Estimates, from a fitted model

For each compound: ML-estimated atomic volume [Å³]; ML-estimated formation enthalpy [eV/at.]; ML-estimated fusion temperature [kelvin]; ML-estimated compression modulus [GPa]; ML-estimated polycrystalline shear modulus [GPa]
LuCoSb, 19.3 -0.70 1668 110 53
Ho3Co2Si3, 17.9 -0.81 1816 110 69
Se2C2PbBr2N2F2, 22 -0.38 497 14 6.7
YLaSe3, 27 -2.19 1821 66 29.1
Sr2Ni(YO3)2 (C2/m, #12), 13.8 -3.14 2203 120 65
H11NBr8 (P21/c, #14), 17.7 -0.55 322 10 4.57
SrK2Hg2S4, 27 -1.15 1075 28 14.8
Rb2AgFeF6, 16.2 -2.53 980 52 19.2
Na7Pd6F19 (P21/c, #14), 13.3 -2.19 936 56 21.3
Nb5H8O2WCl4, 13.2 -0.96 966 54 32.4
K4W2I10O, 37 -1.03 754 15 7.1
Ba2Cu2ZrS5, 22 -1.66 1551 58 31.7
Ba9Sb6Te2O22, 18.8 -2.34 1455 58 26.8
Na2O9SW2, 13.6 -2.04 921 40 19.7
NdFe5Ta2O12, 11.5 -2.37 1793 170 60
Cs3SbS3, 37 -1.16 923 14 6.9